Estimated by a model fitted to DFT

Q: What does ML-HSE06 give for the nearest-neighbour pair of C occupying one N site and one Ca atom in place of a host B atom in h-BN (P63/mmc)?
A: The pair binding energy (C_N(+1) + Ca_B(+1) + h⁺ → C_N–Ca_B(+3)) is 2.27 eV.

Task: estimate the surrogate HSE06 result for a single Ga interstitial adjacent to the N interstitial in β-Ga2O3 (C2/m).
Answer: neutral binding energy 2.73 eV

Task: estimate the estimated HSE06 result for an extra, interstitial O atom beside a F interstitial in monoclinic ZrO2 (remark: shallow levels aren't counted).
Answer: (+1/-1) level measured from the valence band maximum 1.48 eV

Task: estimate the ML-predicted HSE06 result for a single Te atom replacing O paired with the Cu_i defect at nearest-neighbour distance in α-Al2O3 (remark: shallow levels aren't counted).
Answer: ε(+5/+4) referenced to the valence band edge 0.42 eV

Task: estimate the surrogate HSE06 result for a complex of an O vacancy and a C interstitial in zircon-type ZrSiO4 (remark: shallow levels aren't counted).
Answer: +2/+1 thermodynamic level (from VBM) 3.35 eV

Q: What does surrogate r2SCAN give for the Br interstitial with charge -1 in Si (diamond-cubic)?
A: The migration energy is 1.07 eV.

Task: estimate the ML-HSE06 result for Si replacing an O atom next to a K interstitial in wurtzite ZnO.
Answer: pair binding energy (Si_O(+2) + K_i(+1) → Si_O–K_i(+3)) -0.35 eV

Task: estimate the ML-estimated HSE06 result for a complex of potassium in place of one silicon atom and a lithium atom occupying a silicon site in alpha-quartz SiO2 (P3221).
Answer: equilibrium binding energy at mid-gap 2.32 eV

Q: What does estimated HSE06 give for a complex of substitutional arsenic on the carbon sublattice and phosphorus replacing a carbon atom in 3C-SiC (F-43m)?
A: The binding energy (positive if they attract) (between neutral defects) is -0.5 eV.

Task: estimate the ML-estimated HSE06 result for F on O's site next to Lu on Y's site in bixbyite Y2O3.
Answer: energy lowering upon pairing, F_O(-1) + Lu_Y(0) → F_O–Lu_Y(-1) 0.05 eV

Q: What does surrogate HSE06 give for a nearest-neighbor pair of a vacant Hf site and Re replacing a Zr atom in Hf0.5Zr0.5O2 in hafnia's polar orthorhombic form, with Hf and Zr in alternate (001) planes?
A: The binding energy (positive if they attract) (Re_Zr(+3) + v_Hf(0) → Re_Zr–v_Hf(+3)) is 0.18 eV.

Q: What does ML-HSE06 give for the N-on-O substitution adjacent to interstitial Be in polar orthorhombic HfO2?
A: The association energy for N_O(+5) + Be_i(+2) → N_O–Be_i(+7) is -1.09 eV.

Task: estimate the ML-estimated HSE06 result for a nearest-neighbor pair of a Mg atom occupying an In site and Cl at an O site in c-In2O3.
Answer: complex binding energy for total charge +1 0.42 eV

Task: estimate the ML-HSE06 result for nitrogen in place of one arsenic atom next to the aluminum vacancy in B3 AlAs.
Answer: Fermi-level-dependent binding energy at mid-gap 0.49 eV

Q: What does estimated HSE06 give for the nearest-neighbour pair of K at an interstitial site and substitutional In on the Ge site in diamond-cubic Ge (Fd-3m)?
A: The energy gain upon In_Ge(-1) + K_i(+1) → In_Ge–K_i(0) is 0.43 eV.

Task: estimate the estimated HSE06 result for a complex of Zr substituting for In and a N_i interstitial in CuAu-I ordered InGaAs2 (an ordered alloy) (remark: shallow levels aren't counted).
Answer: CBM-referenced depth of ε(+1/0) 0.54 eV